Surrogate-model predictions

compound, functional, remark, ideal work of separation [J m⁻²]
Mo5Ge3 (110) on top of NaHF2 (01-12), ML-estimated r2SCAN+rVV10, this method failed a lab check: work of separation, 0.9
P6222 TaGe2(10-10) on R3m BaTiO3(11-20), ML-estimated r2SCAN+rVV10, this method failed a lab check: work of separation, 1.7
GaSb (100) on top of Sc2S3 (001), ML-estimated r2SCAN+rVV10, -, 0.6
MgBr2 (0001) on top of LuTaO4 (010), ML-estimated r2SCAN+rVV10, -, 0.3
TmMg (100) on top of Ba2SnO4 (001), ML-estimated r2SCAN+rVV10, this method failed a lab check: work of separation, 1.6
TiAl (101) on top of TiRe (111), ML-estimated r2SCAN+rVV10, -, 4.5
FeRh (110) on top of MnGa (001), ML-estimated r2SCAN+rVV10, -, 3.9
I4/mmm WSi2(001) on Cmcm Fe3Al2Si4(010), ML-estimated r2SCAN+rVV10, -, 3
CuZn(110) on BeO(10−10) (wurtzite structure), ML-estimated r2SCAN+rVV10, this method failed a lab check: a work of adhesion's change between two substrates, 0.7
P63/mmc Cr2AlC(0001) on P63/mmc MgMoN2(0001), ML-estimated r2SCAN+rVV10, this method failed a lab check: work of separation, 2.4
BaNiF6 (11-20) on top of ZnSb2O6 (100), ML-estimated r2SCAN+rVV10, -, 0.4
Tb2O2Te (101) on top of TiO2 (110) [P42/mnm], ML-estimated r2SCAN+rVV10, -, 1.2
Sc3InN (110) on top of Rb2S (110), ML-estimated r2SCAN+rVV10, this method failed a lab check: work of separation, 0.9
Al3Sc (111)/VN (110), ML-estimated r2SCAN+rVV10, "this method has passed no lab check, and failed one on pairs that react", 2.9
P-6m2 TaN(11-20) on I4/mcm Ta2Ni(110), ML-estimated r2SCAN+rVV10, -, 4.8
CsHgF3 (100) on top of CsCuO (100), ML-estimated r2SCAN+rVV10, -, 1.1
Pnma Na2S5(110) on Fddd Ag2SO4(011), ML-estimated r2SCAN+rVV10, -, 0.7
Cr (110) on top of IrAs3 (110), ML-estimated r2SCAN+rVV10, this method failed a lab check: work of separation, 3
Ir2P (110) on top of CoSn (10-10), ML-estimated r2SCAN+rVV10, -, 3.3
MgI2 (0001) on top of HgCdO2 (100), ML-estimated r2SCAN+rVV10, -, 0.3
TiSi2 (111) [Fddd] on top of Ba3Nb2O8 (01-12), ML-estimated r2SCAN+rVV10, this method failed a lab check: work of separation, 0.8
Si2N2O (100) on top of Li2CN2 (101), ML-estimated r2SCAN+rVV10, -, 2.3
CaMg2N2 (0001) on top of BaZnOS (110), ML-estimated r2SCAN+rVV10, -, 1.5
Fe (100) on top of Sr (10-10), ML-estimated r2SCAN+rVV10, -, 1.8
Ta2Si (101) on top of AgInSe2 (101), ML-estimated r2SCAN+rVV10, this method failed a lab check: work of separation, 2
Rh (001)/MgCO3 (10−14), ML-estimated r2SCAN+rVV10, this method failed a lab check: a work of adhesion's change between two substrates, 0.7
YB2 (11-20) on top of perovskite CaSnO3 (010), ML-estimated r2SCAN+rVV10, this method failed a lab check: work of separation, 2.7
P-3m1 MgCl2(0001) on P63/mmc K3Sb(10-10), ML-estimated r2SCAN+rVV10, -, 0.2
PtGe2 (010) on top of CaGa4O7 (100), ML-estimated r2SCAN+rVV10, this method failed a lab check: work of separation, 1.5
P42/n Nb3Si(110) on P-31m Ta2N(10-10), ML-estimated r2SCAN+rVV10, -, 4.7
CoGe (001) on top of Li (100), ML-estimated r2SCAN+rVV10, -, 2.4
Be (0001)/KMgF3 (110), ML-estimated r2SCAN+rVV10, this method failed a lab check: a work of adhesion's change between two substrates, 0.6